Rough figures, taken from calculations and perturbed at random.

The approximate DFT-r2SCAN binding energy for (Te_As–Hᵢ)²⁺ from Te_As¹⁺ + Hᵢ¹⁺ (positive = bound) for the Te_As-Hᵢ complex in GaAs is -0.41 eV.
The approximate DFT-HSE06 number for the binding energy for Fermi energy at mid-gap (positive = bound) of the Fe_Ga-Ge_Ga complex in GaN is about -0.04 eV.
Note on Ga on Si's site next to interstitial H in 4H-SiC (P63mc): binding energy for (Ga_Si–Hᵢ)²⁻ from Ga_Si¹⁻ + Hᵢ¹⁻ (positive = bound) with approximate DFT-r2SCAN is about -0.57 eV.
Turning to Cl on O's site next to interstitial H in Cu2O (Pn-3m), the approximate DFT-HSE06 binding energy for (Cl_O–Hᵢ)²⁺ from Cl_O¹⁺ + Hᵢ¹⁺ (positive = bound) amounts to 0.14 eV.
The table lists the approximate PBE0 binding energy for (N_O–V_O)⁷⁺ from N_O⁵⁺ + V_O²⁺ (positive = bound) for the N_O-V_O complex in zircon-type HfSiO₄ (remark: the host may rearrange around N_O–v_O(+7); N_O–v_O(+7) may not be converged; N_O(+5) may not be converged; the host may rearrange around N_O(+5)) as about -2.1 eV.
Approximate DFT-HSE06 | Ge on Al's site next to a vacancy of O in alpha-Al2O3 (R-3c) (remark: Ge_Al–v_O can rearrange into a lower defect) | binding energy for Fermi energy at the valence band edge (positive = bound) | -1.1 eV
Turning to the C_Al-Ge_Al complex in alpha-Al₂O₃ (remark: C_Al–Ge_Al(-6) has rearranged away from the named sites; some electrons of C_Al–Ge_Al(-6) may be the host's own; C_Al–Ge_Al(-6) may not be converged; the host may rearrange around C_Al(-3); some electrons of Ge_Al(-3) may be the host's own), the approximate DFT-HSE06 binding energy for (C_Al–Ge_Al)⁶⁻ from C_Al³⁻ + Ge_Al³⁻ (positive = bound) amounts to about 1.56 eV.
The short answer is that the approximate DFT-r2SCAN binding energy for (V_O–Hᵢ)¹⁺ from V_O⁰ + Hᵢ¹⁺ (positive = bound) for the V_O-Hᵢ complex in alpha-quartz GeO₂ (P3₁21, No. 152) is -0.08 eV.
For the binding energy for Fermi energy at mid-gap (positive = bound) for the Al_Si-Ga_Si complex in Si, the approximate DFT-HSE06 value is 0.12 eV.
The binding energy for (Nb_W–Hᵢ)⁰ from Nb_W¹⁻ + Hᵢ¹⁺ (positive = bound) that approximate DFT-r2SCAN assigns to the Nb_W-Hᵢ complex in 2H-WS₂ (P6₃/mmc, No. 194) is 0.4 eV.
Next is Bi on Ge's site next to C on Ge's site in diamond-cubic Ge (Fd-3m), where approximate DFT-HSE06 puts the binding energy for Fermi energy at the valence band edge (positive = bound) at 0.06 eV.
The approximate DFT-HSE06 data give the binding energy for (N_P–O_P)¹⁺ from N_P⁰ + O_P¹⁺ (positive = bound) for N on P's site next to O on P's site in zinc-blende InP (F-43m) as 0.3 eV.
In approximate DFT-HSE06, the binding energy for Fermi energy at the valence band edge (positive = bound) associated with the Sn_Ge-Sn_Ge complex in zinc-blende Si₀.₅Ge₀.₅ (alloy with ordered site occupancy) (remark: Sn_Ge–Sn_Ge(0) can rearrange into a lower defect; Sn_Ge(0) can rearrange into a lower defect) is 0.09 eV.
Estimated binding energy for Fermi energy at the valence band edge (positive = bound) for the Ga_Al-Y_Al complex in AlN (approximate DFT-HSE06): about 0.3 eV.
Using approximate DFT-HSE06, we find that the binding energy for Fermi energy at mid-gap (positive = bound) for the Al_Ge-B_Ge complex in Ge is 0.0 eV.
In this work, the binding energy for Fermi energy at the conduction band edge (positive = bound) for the N_O-N_O complex in alpha-quartz GeO₂ (P3₁21, No. 152) at the approximate DFT-HSE06 level is -0.86 eV.
